Ag (111) in contact with monazite-type LaPO4 (010) / ML-r2SCAN+rVV10 with HSE06 band edges / n-type barrier height: 3.60 eV
As1 Bi1 Te3 (space group C2/m), As vacancy / ML-r2SCAN+rVV10 with HSE06 band edges (remark: further charges may be stable) / (+/0) level relative to the valence band maximum: 0.28 eV
strontium hafnium oxide Sr3HfO5 (space group P2/c), neutral O vacancy, O-rich / ML-r²SCAN / E_f: 6.72 eV
BL Nb2CuSe4 / ML-r2SCAN+rVV10 (remark: this method failed a lab check) / work of adhesion: 0.402 J m⁻²
silver magnesium aluminum selenide AgMg2AlSe4 (space group I-42m), diffusion of interstitial Ag, ion charge: 1, path: the easiest / ML-r2SCAN+rVV10 on a learned potential's paths / diffusion barrier: 0.18 eV
Ba11Hf6Zr7TiPb3O42 (space group R3) / ML-r²SCAN / incompressibility: 151 GPa
Ti (0001) in contact with TiO2 (101) (anatase type) / ML-r2SCAN+rVV10 with HSE06 band edges / n-type barrier height: 0.04 eV
Ca3 Mg4 O18 Sr2 W3 (space group R3) / ML-r²SCAN / hole effective mass mh*: 4.3 m₀
amorphous HfO2 with a W3Hf overlayer / ML-r²SCAN (remark: a learned potential made the glass; this method failed a lab check) / effective metal work function: 3.67 eV
amorphous iron-cobalt-gallium alloy (61 at.% Fe, 30 at.% Co and 9 at.% Ga) / ML-r²SCAN (remark: a learned potential made the glass) / per-atom formation energy: 0.04 eV atom⁻¹
Sr2Pt2Zn intermetallic (space group Immm) / ML-r²SCAN / Drude plasma frequency: 4.65 eV
manganese osmium silicide Mn2OsSi2 (space group P4/mbm), (2 1 1) facet / ML-r²SCAN / work function φ: 4.59 eV
europium rhenium oxide Eu5Re2O12 (space group R-3) / ML-HSE / estimated band gap: 0.04 eV
indium aluminum selenide In2AlSe4 (space group I-42m) / ML-r2SCAN+rVV10 / incompressibility: 29.8 GPa
HoCd2NbO6 (space group P21) / ML-r²SCAN / G: 62 GPa
K2Zr(AsO4)2 (space group P-3) / ML-r²SCAN / me*: 0.98 m₀